Machine-learning estimates, not calculations

- CaMgC2O6(10-11) (R-3) deposited on CrSBr(001) (Pmmn): ML-r²SCAN+rVV10 work of interfacial separation 0.2 J/m^2